However they are worded, all statements below give machine-learned estimates of the named method's results, not calculations or measurements. Some random noise has been added.

The best-site segregation energy (interface minus semiconductor interior) obtained with ML-predicted r2SCAN for the Mo3Si/Ge(001) heterointerface hosting F at an interstitial site (remark: an idealized interface) is about -1.6 eV.
For Ta at an interstitial site at the Si(001) face beneath a layer of YH2 (relaxed from COD 9009050) (remark: an idealized interface), ML-predicted r2SCAN gives the segregation energy per dopant atom as -2.04 eV.
Next is one Ga atom in place of a host Si atom in the interfacial region of ScIr2/SiGe(110) (remark: an idealized interface), where ML-predicted r2SCAN puts the segregation energy (energy change on moving the dopant from inside the semiconductor to its most stable interface site) at -0.6 eV.
ML-predicted r2SCAN puts the segregation energy per dopant atom for Ti (hcp) on SiGe(110) with a single B atom replacing Si at the interface (remark: an idealized interface) at about -1.42 eV.
Estimated segregation energy (negative when the best interface site is more stable than a site inside the semiconductor) for a single Sc interstitial at the junction of Ni2Si and Ge(110) (remark: an idealized interface) (ML-predicted r2SCAN): -2.60 eV.
ML-predicted r2SCAN segregation energy for the Ru interstitial at the junction of LaRh2 and SiGe(001) (remark: an idealized interface): -1.9 eV.
This section concerns a single Mn interstitial sitting between the Pt2Ge (Fe2P type) film and the Si(111) surface (remark: an idealized interface), whose dopant segregation energy in ML-predicted r2SCAN is -1.5 eV.
Question: For the amorphous La2O3/Ge(001) interface with one Se atom in place of a host Ge atom (remark: an idealized interface; a learned potential made the glass), what is the interfacial segregation energy (energy at the preferred interface site, taking the semiconductor interior as zero) in ML-predicted r2SCAN? Answer: -1.5 eV.
Based on ML-predicted r2SCAN, the energy of segregation (dopant at the optimal interface site minus dopant in the semiconductor) for a substitutional S atom at the plane of contact between YRh and Si(001) (remark: an idealized interface) is estimated at about -2.5 eV.
